ML estimates for real and hypothetical materials.

[ML-r²SCAN] Cs3NaIn3Ge9Rh16 (P-3m1), (01-12) surface: adsorption energy of CH3 by r2SCAN = 0.4 eV